compound	space group	case	theory	remark	result
CaNdGaO4	Pnma	(100) surface, from the bulk band edges	ML-DFT (r2SCAN)	4f levels left out	ionization energy 4.60 eV
PbHfO3–KNbO3 heterointerface on a (001) SrTiO3 substrate	-	-	an ML model of a dielectric-dependent hybrid + SOC	this method failed a lab check	electron barrier from the first layer into the second -1.00 eV
BeSiAsN	Cc, monoclinic	V_As	ML-r2SCAN with HSE06 band edges	further charges may be stable	transition level above valence band (0/-1) 1.87 eV
Yb3Ge5 on β-Ga2O3(100)	-	-	ML-r2SCAN with HSE06 band edges	this method failed a lab check	electron barrier 0.15 eV
Tl (0001) on Ca-terminated CaTiO3 (010) (orthorhombic perovskite structure)	-	-	ML-r2SCAN+rVV10 with HSE06 band edges	-	electron barrier 1.15 eV
β-Al1.5Ga0.5O3/β-Al1.25Ga0.75O3 on β-Ga2O3(−201)	-	-	an ML model of a dielectric-dependent hybrid + SOC	this method failed a lab check	hole barrier from the first layer into the second -0.09 eV
MgZn3O4	Cmcm, orthorhombic	-	ML-DFT (r2SCAN)	-	formation energy -1.92 eV per atom
MnPt2O6	P-31m, trigonal	(10-10)-oriented surface, from the bulk band edges	ML-hybrid DFT (HSE06)	-	ionization energy 7.29 eV
Pb6S2I5Cl3	P312, trigonal	(2-1-12)-oriented surface	ML-DFT (r2SCAN)	-	ionization energy 6.16 eV
amorphous Al0.55Si0.28Hf0.17OxNy (N/(N+O) = 0.23)	-	-	ML-r2SCAN with HSE06's shift	a learned potential made the glass; this method failed a lab check	estimated Tauc gap 4.78 eV
GeZrO4	P21, monoclinic	(102)-oriented surface	an ML model of the study of adsorption in HSE06 (starting from r2SCAN's structures)	-	adsorption energy of O by HSE06 3.16 eV
HfZn3	Cmcm	(131) surface	ML-r2SCAN+rVV10	-	work function 4.30 eV
amorphous Nd0.5Ta0.5O1.45N0.36 on GaN	-	-	ML-r2SCAN with hybrid band edges	a learned potential made the glass; this method failed a lab check; 4f levels left out	electron barrier 1.24 eV
Rh3Pd5Ru	Imma, orthorhombic	(011)-oriented surface	ML-DFT (r2SCAN)	-	work function 4.83 eV
LiScMo3O8	P63mc, hexagonal	-	ML-r2SCAN+U+rVV10	-	formation energy -2.39 eV per atom
Fdd2 Ba3P4 (100)/F-43m GaN (100)	-	-	ML-r2SCAN+rVV10 with HSE06 band edges	-	valence offset (film less substrate) 1.80 eV